compound, space group, system, theory, remark, result
Pd3InSbS2, R-3m, -, ML-DFT-r2SCAN, -, bulk modulus 81 GPa
TmLuO2(O2), "P2_1/m, No. 11", -, ML-r2SCAN and HSE06, -, total (electronic + ionic) dielectric constant 11.7
MgSiAs2, "I-42d, No. 122", substitutional S on the As site, ML-r2SCAN with HSE06 band edges, further charges may be stable, (-/0) CTL above the VBM 1.54 eV
La3Pt4Si2, "C2/m, No. 12", -, ML-DFT-r2SCAN, -, bulk modulus 111 GPa
Sc6Al16Co2Ir4Rh3, "P-3m1, No. 164", -, ML-DFT-r2SCAN, -, predicted E_gap 0.00 eV
La2MgPd2, "P4/mbm, No. 127", -, ML-DFT-r2SCAN, -, enthalpy of formation -0.72 eV per atom
Mg2Ge, "Fm-3m, No. 225", -, "ML-HSE06, on the structure from r2SCANh", -, high-frequency dielectric constant (HSE06) 12.8
Ti2Ta2Zn, Fmmm, -, ML-DFT-r2SCAN, -, predicted E_gap 0.00 eV
InPTe4, "P-42c, No. 112", -, ML-r2SCAN+rVV10, -, total (electronic + ionic) dielectric constant 12.5
Ru(Sn) alloy at 550 K, -, -, ML-DFT-r2SCAN, -, ΔG_seg (bulk → GB) -0.70 eV
SiO2, "P3_221, No. 154", substitutional Ga on the Si site, ML-r2SCAN with HSE06 band edges, further charges may be stable, (-/0) CTL above the VBM 2.44 eV
Pd4AlSb, Cmcm, (011) surface, ML-DFT-r2SCAN, -, workfunction 4.59 eV
face-centered cubic Rh, -, isolated Fe solute atom, ML-DFT-r2SCAN, -, solution energy E_sol (elemental solute reference) -0.39 eV
Y2Zr2TiSi3Os2, "Amm2, No. 38", -, ML-DFT-r2SCAN, -, bulk modulus 140 GPa
PU2S6, "P2_1/c, No. 14", -, ML-DFT-HSE06, -, predicted E_gap 1.92 eV
RbSiAsSe, "P6_3mc, No. 186", temperature: 300, ML-DFT-r2SCAN, -, "κL (avg., isotopically pure, 300 K, r2SCAN-BTE) 1.58 W/(m·K)"
ScPd4Au3, "I4/mmm, No. 139", "neutral Sc-site vacancy, under scandium-rich conditions", ML-DFT-r2SCAN, -, formation energy 4.45 eV
Ti2GeO6, "P4_2/mnm, No. 136", -, ML-r2SCANh, -, high-frequency dielectric constant 5.49
N2FeGe, "Fm-3m, No. 225", (1 1 0) face, an ML model of the study of adsorption in HSE06+D4 (starting from r2SCAN's structures), -, HSE06+D4 adsorption energy of oxygen 0.73 eV
hcp osmium(0001) deposited on hexagonal aluminum nitride (11-20), -, -, ML-r2SCAN+rVV10, this method failed a lab check, interfacial work of separation 2.70 J/m²
Zn0.5Cd0.5Te/AlAs0.25Sb0.75 heterojunction on a (001) InAs substrate, -, -, ML-HSE06+SOC, this method failed a lab check, CBO (second layer relative to the first layer) 0.09 eV
Cd2SrO3, "Cmc2_1, No. 36", (3 1 0) face, ML-DFT-r2SCAN, -, surface energy σ 0.80 J/m²
NdTaInCo2, C222, -, ML-DFT-r2SCAN, -, shear modulus G 45.5 GPa
K2TaTi2ZnF13, "C2, No. 5", -, ML-r2SCAN+U, -, electron effective mass m* 25.5 m_e